Formula  Symmetry  Functional  Lowest principal unscreened plasma frequency [eV]
Ga8AgSe4S3  R-3m  ML-r2SCAN meta-GGA  2.76
HfTiZn6  P-6m2  ML-r2SCAN meta-GGA  3.86
Fe2NiGeC  P4/mmm  ML-r2SCAN meta-GGA  1.91
Hf4RuAl  C2/m  ML-r2SCAN meta-GGA  2.45
Ni3MgAu2  Cmmm  ML-r2SCAN meta-GGA  4.44
C3Mo2Rh  P4/mmm  ML-r2SCAN meta-GGA  3.89
TiNi2Ir  Ama2  ML-r2SCAN meta-GGA  2.90
Ni5Bi3Sb2Te5  P2_1/c  ML-r2SCAN meta-GGA  2.74
Co2Ni3Te  P63/m  ML-r2SCAN meta-GGA  2.67
NbTa2N  P4/nmm  ML-r2SCAN meta-GGA  3.93
Zn6Pd2In  Immm  ML-r2SCAN meta-GGA  5.69
Al15Zn5Ga4Cu4Au12  R-3m  ML-r2SCAN meta-GGA  5.25